Machine-learning estimates, not calculations

β-Si3N4 in P63/m, B_Si substitution paired with a beryllium atom occupying a silicon site by ML-predicted HSE06 (remark: shallow levels aren't counted) -> +1/0 charge-state transition energy above the VBM 0.16 eV
zircon-type HfSiO4, nearest-neighbour pair of a single Ta atom replacing Hf and the N-on-O substitution by estimated HSE06 (remark: shallow levels aren't counted) -> thermodynamic +3/+2 level above the valence band 0.62 eV
h-BN in P63/mmc, B_N-Sc_B complex by estimated HSE06 (remark: shallow levels aren't counted) -> location of ε(-1/-2) above the valence band edge 4.4 eV
alpha-quartz GeO2, vacancy left by a missing Ge atom and Li at a site normally held by Ge side by side by ML-HSE06 (remark: shallow levels aren't counted) -> energy of the 0/-1 transition above the valence band top 1.93 eV
2H-WSe2, empty Se lattice site and the Co interstitial on neighbouring sites by ML-estimated HSE06 (remark: shallow levels aren't counted) -> ε(+1/0) above the valence band maximum 0.47 eV
MgO in Fm-3m, 1NN complex of a single Na interstitial with I at a site normally held by O by ML-HSE06 (remark: shallow levels aren't counted) -> transition level above valence band (+2/0) 5.76 eV
α-quartz SiO2, nearest-neighbour configuration of one P atom in place of a host O atom and substitutional Sn on the Si site by surrogate HSE06 (remark: shallow levels aren't counted) -> +1/0 level relative to the VBM 2.97 eV
β-Ga2O3 in C2/m, interstitial Fe immediately neighbouring Al occupying one Ga site by ML-estimated HSE06 (remark: shallow levels aren't counted) -> +2/+1 ionization level above the VBM 2.08 eV